Machine-learning estimates, not calculations

TiSi2 (010) (Fddd) on top of hexagonal MoS2 (0001) was studied in ML-estimated r2SCAN+rVV10 (remark: this method failed a lab check: work of separation), where its W_sep equals 0.5 J m-2.
tetragonal FePt (001) on top of tetragonal HfO2 (101) was studied in ML-estimated r2SCAN+rVV10 (remark: this method failed a lab check: work of separation), where its W_sep equals 1.8 J m-2.
pyroxene-type BiGaO3 (001) on top of rhombohedral SnSb2Te4 (0001) was studied in ML-estimated r2SCAN+rVV10, where its W_sep equals 0.3 J m-2.
Within ML-estimated r2SCAN+rVV10, Sc (0001) in contact with 4H-type SiC (11−20) (remark: this method failed its lab check) is found to have a W_sep of 4.16 J m-2.
Within ML-estimated r2SCAN+rVV10, orthorhombic MoP2 (111) on top of cubic GaAs (110) (remark: this method failed a lab check: work of separation) is found to have a W_sep of 1.09 J m-2.
Within ML-estimated r2SCAN+rVV10, B2 TiRe (111) on top of orthorhombic LaOS (110) (remark: this method failed a lab check: work of separation) is found to have a W_sep of 2.8 J m-2.
Within ML-estimated r2SCAN+rVV10, B2 PrMg (100) on top of L10 MnPt (101) is found to have a W_sep of 2.81 J m-2.
tetragonal GeO2 (101) on top of monoclinic La2Si2O7 (001) was studied in ML-estimated r2SCAN+rVV10, where its W_sep equals 1.66 J m-2.